Estimated by a model fitted to DFT

Compound & Space group & System & Theory & Remark & Result \\
\hline
monoclinic HfO2 & - & Ti on the Hf site paired with a Cu atom at an interstitial site & estimated HSE06 & shallow levels aren't counted & +1/0 thermodynamic level (from VBM) 3.34 eV \\
Hf0.5Zr0.5O2 in hafnia's polar orthorhombic form, with Hf and Zr in alternate (001) planes & - & Hf vacancy and the As_Hf substitutional defect side by side & ML-predicted HSE06 & shallow levels aren't counted & thermodynamic charge transition level (+1/0) from the valence band 1.46 eV \\
wurtzite AlN & P63mc & Nb_Al-V_N pair & ML-HSE06 & shallow levels aren't counted & 0/-1 charge-state transition energy above the VBM 4.21 eV \\
corundum (Al2O3) & - & complex of a Ga atom occupying an Al site and a S_O substitution & surrogate HSE06 & shallow levels aren't counted & transition level for 0/-2 relative to the VBM 7.25 eV \\